| Formula | Space group | System | Method | Result |
|---|---|---|---|---|
| HfIn | Cmcm | - | ML-r²SCAN | electrical resistivity at 300 K 33.0 μΩ·cm |
| SnYLa₂C | P4/mmm, tetragonal | (310)-oriented surface | ML-r²SCAN | surface energy γ 0.98 J/m^2 |